Properties predicted by machine learning (not simulated directly)

Task: estimate the ML-r²SCAN with HSE06's shift result for amorphous silicon aluminum magnesium strontium oxynitride (Al/(Si+Al+Mg+Sr) = 0.21, Mg/(Si+Al+Mg+Sr) = 0.08, Sr/(Si+Al+Mg+Sr) = 0.08, N/(N+O) = 0.31) (remark: a learned potential made the glass; this method failed a lab check).
Answer: predicted optical gap E_opt from Tauc extrapolation 5.37 eV

Q: What does ML-r2SCAN meta-GGA give for Ac9SnGe2Te6 (space group I4/mmm, #139)?
A: The K0 is 51.4 GPa.

Task: estimate the ML-r2SCAN meta-GGA result for TaGa4Co2Mo2C3 (space group Cmcm).
Answer: Drude plasma frequency 2.69 eV

Q: What does ML-r²SCAN+rVV10 give for the interface between Sr(111) and SrMoO3(110) (remark: this method failed a lab check)?
A: The interfacial cleavage energy is 1.88 J/m2.